niobium nitride (100) (Fm$\bar{3}$m) on a germanium(100) (Fd$\bar{3}$m) substrate, fit 2 / ML-r2SCAN+rVV10 (remark: this method failed a lab check) / work of separation 1.47 J/m²
barium magnesium fluoride (010) (Cmc2$_{1}$) on a tantalum(110) (Im$\bar{3}$m) substrate / ML-r2SCAN+rVV10 (remark: this method failed a lab check) / work of separation 0.90 J/m²
tantalum borate (100) (I4$_{1}$/amd) on a magnesium heptaboride (011) (Imma) substrate / ML-r2SCAN+rVV10 (remark: this method failed a lab check) / work of separation 1.87 J/m²
Ag$_{2}$GeS$_{3}$(100) (Cmc2$_{1}$) on a lanthanum oxide (110) (Ia$\bar{3}$) substrate / ML-r2SCAN+rVV10 (remark: this method failed a lab check) / work of separation 0.73 J/m²
cadmium(10$\bar{1}$1) (P6$_{3}$/mmc) on a zinc antimonate (100) (P4$_{2}$/mnm) substrate, fit 2 / ML-r2SCAN+rVV10 (remark: this method failed a lab check) / work of separation 1.27 J/m²
TlErS$_{2}$(0001) (R$\bar{3}$m) on an yttrium chromite (110) (Pnma) substrate / ML-r2SCAN+rVV10 (remark: this method failed a lab check) / work of separation 0.57 J/m²
P63/mmc Ti2GaN(0001) on Pm-3m FeNi3(100) / ML-r2SCAN+rVV10 (remark: this method failed a lab check) / work of separation 5.56 J/m²
AuSn(10$\bar{1}$0) (P6$_{3}$/mmc) on a zinc aluminum telluride (100) (I$\bar{4}$) substrate / ML-r2SCAN+rVV10 (remark: this method failed a lab check) / work of separation 0.47 J/m²
Fm-3m KH(100) on P4/nmm NdSF(001) / ML-r2SCAN+rVV10 (remark: this method failed a lab check) / work of separation 0.30 J/m²
lanthanum bismuthide (100) (Fm$\bar{3}$m) on a zirconia(101) (P4$_{2}$/nmc) substrate / ML-r2SCAN+rVV10 (remark: this method failed a lab check) / work of separation 0.86 J/m²
YPt$_{3}$(111) (Pm$\bar{3}$m) on a germanium dioxide (101) (P4$_{2}$/mnm) substrate / ML-r2SCAN+rVV10 (remark: this method failed a lab check) / work of separation 2.08 J/m²
calcium sulfate (001) (Cmcm) on a beryllium oxide (10$\bar{1}$0) (P6$_{3}$mc) substrate / ML-r2SCAN+rVV10 (remark: this method failed a lab check) / work of separation 0.60 J/m²
MnGa(001) (P4/mmm) on a barium stannate (100) (Pm$\bar{3}$m) substrate / ML-r2SCAN+rVV10 (remark: this method failed a lab check) / work of separation 2.58 J/m²
selenium dioxide (100) (P4$_{2}$/mbc) on a barium indate (100) (Ima2) substrate / ML-r2SCAN+rVV10 (remark: this method failed a lab check) / work of separation 1.36 J/m²
scandium monosulfide (100) (Fm$\bar{3}$m) on a silica(10$\bar{1}$1) (P3$_{2}$21) substrate, fit 2 / ML-r2SCAN+rVV10 (remark: this method failed a lab check) / work of separation 1.96 J/m²
LaNi$_{2}$(111) (Fd$\bar{3}$m) on a barium magnesium tungstate (110) (Fm$\bar{3}$m) substrate / ML-r2SCAN+rVV10 (remark: this method failed a lab check) / work of separation 1.67 J/m²
zirconium tritelluride (001) (P2$_{1}$/m) on a molybdenum ditelluride (0001) (P6$_{3}$/mmc) substrate, fit 2 / ML-r2SCAN+rVV10 (remark: this method failed a lab check) / work of separation 0.32 J/m²
protactinium(110) (I4/mmm) on a zinc aluminum selenide (100) (I$\bar{4}$) substrate / ML-r2SCAN+rVV10 (remark: this method failed a lab check) / work of separation 1.43 J/m²
calcium fluoride (111) (Fm$\bar{3}$m) on an alumina(0001) (R$\bar{3}$c) substrate / ML-r2SCAN+rVV10 (remark: this method failed a lab check) / work of separation 1.14 J/m²
hafnium monosilicide (001) (Pnma) on an indium phosphide (110) (F$\bar{4}$3m) substrate / ML-r2SCAN+rVV10 (remark: this method failed a lab check) / work of separation 1.47 J/m²
copper monotelluride (001) (Pmmn) on a Ba$_{2}$ZnN$_{2}$(110) (I4/mmm) substrate / ML-r2SCAN+rVV10 (remark: this method failed a lab check) / work of separation 0.53 J/m²
yttrium disilicide (001) (I4$_{1}$/amd) on a calcium scandate (100) (Pnma) substrate / ML-r2SCAN+rVV10 (remark: this method failed a lab check) / work of separation 0.96 J/m²
beryllium oxide (11$\bar{2}$0) (P6$_{3}$mc) on a SrN$_{6}$(001) (Fddd) substrate / ML-r2SCAN+rVV10 (remark: this method failed a lab check) / work of separation 0.60 J/m²
platinum(111) (Fm$\bar{3}$m) on an indium(101) (I4/mmm) substrate, fit 3 / ML-r2SCAN+rVV10 (remark: this method failed a lab check) / work of separation 3.11 J/m²